ML estimates for possibly hypothetical materials (not calculations).

| Compound | Space group | Case | Method | Result |
|---|---|---|---|---|
| BeGeP$_2$ | No. 122 | (110) face | an ML model of the study of adsorption in HSE06+D4 (starting from r²SCAN's structures) | adsorption energy of CO by HSE06+D4 -0.8 eV |
| Ti$_2$MnIr | No. 225 | (110) face | ML-RPBE | adsorption energy of Cl by RPBE -2.1 eV |
| ScNiGa | No. 12 | (40-1) face | an ML model of the study of adsorption in HSE06+D4 (starting from r²SCAN's structures) | adsorption energy of H by HSE06+D4 -0.9 eV |
| BaSrCeZrO$_6$ | No. 2 | (001) face | ML-DFT (r2SCAN) | adsorption energy of NO by r2SCAN 1.7 eV |
| TiNi$_2$Al$_5$ | No. 139 | (001) face | an ML model of the study of adsorption in HSE06 (starting from r²SCAN's structures) | adsorption energy of O by HSE06 -1.8 eV |
| BaZr4Ga6 | P-6m2 | (20-21) surface | ML-RPBE | adsorption energy of O by RPBE -2.6 eV |
| Cu$_4$Ni$_5$Ru$_3$Pt | No. 111 | (100) face | an ML model of the study of adsorption in HSE06 (starting from r²SCAN's structures) | adsorption energy of CH3 by HSE06 0.3 eV |
| Hf3O | R-3c | (11-23) surface | ML-RPBE | adsorption energy of H by RPBE -1.1 eV |
| Li$_2$VHO$_2$ | No. 164 | (0001) face | an ML model of the study of adsorption in HSE06+D4 (starting from r²SCAN's structures) | adsorption energy of F by HSE06+D4 -1.2 eV |
| Sc$_6$MnBe$_4$Cd$_2$ | No. 139 | (110) face | ML-DFT (r2SCAN) | adsorption energy of N by r2SCAN -2.9 eV |
| MnCo$_5$Ga$_6$ | No. 71 | (010) face | ML-RPBE | adsorption energy of O by RPBE 0.1 eV |
| half-Heusler ThPtSn | - | (110) face | ML-BEEF-vdW, on RPBE's structures | adsorption energy of O by BEEF-vdW -2.0 eV |
| Gd$_2$TiB$_4$ | No. 12 | (20-1) face | ML-RPBE | adsorption energy of NH2 by RPBE -1.1 eV |
| InRhPt$_2$ | No. 59 | (010) face | an ML model of the study of adsorption in HSE06 (starting from r²SCAN's structures) | adsorption energy of H by HSE06 -0.7 eV |
| Sr$_3$LaIn$_4$ | No. 123 | (100) face | ML-RPBE | adsorption energy of H by RPBE -0.4 eV |
| Sc$_3$Cr$_2$ | No. 139 | (110) face | ML-BEEF-vdW, on RPBE's structures | adsorption energy of O by BEEF-vdW -3.3 eV |
| ordered Mg$_{0.25}$Hg$_{0.75}$Te | No. 215 | (110) face | ML-RPBE | adsorption energy of H by RPBE 1.0 eV |
| TiCo$_3$ | No. 139 | (112) face | ML-RPBE | adsorption energy of H by RPBE -0.6 eV |
| Ca$_2$PdAu$_3$ | No. 25 | (010) face | ML-DFT (r2SCAN) | adsorption energy of CH3 by r2SCAN 0.6 eV |
| Sr$_3$MgZn$_7$ | No. 63 | (110) face | ML-DFT (r2SCAN) | adsorption energy of NH3 by r2SCAN -0.7 eV |
| TiNb4Mo | P-3m1 | (01-12) surface | ML-DFT (r2SCAN) | adsorption energy of O by r2SCAN -3.0 eV |
| K2SeS4 | C2/c | (001) surface | an ML model of the study of adsorption in HSE06+D4 (starting from r²SCAN's structures) | adsorption energy of H by HSE06+D4 0.3 eV |
| Sc$_6$MnNi | No. 11 | (10-1) face | ML-RPBE | adsorption energy of H by RPBE -0.9 eV |
| NbSiSb | No. 129 | (103) face | ML-RPBE | adsorption energy of C by RPBE 2.4 eV |